ML estimates for real and hypothetical materials:

crystal  functional  remark  result
amorphous Si50Ta39Al11 oxynitride with 12% N  ML-DFT-r2SCAN  a learned potential made the glass  formation energy E_f -2.7 eV per atom
a-Ge12Si15Sb22Te24S27  ML-DFT-HSE06  a learned potential made the glass  predicted electronic gap not counting tail states 1.8 eV